- YBiO3 (P21/c): ML-r2SCAN meta-GGA formation energy per atom -2.53 eV/atom
- a-Hf$_{0.91}$Sr$_{0.09}$O$_{1.91}$: ML-r²SCAN+rVV10 (remark: a learned potential made the glass) mass density (ρ) 9.00 g/cm3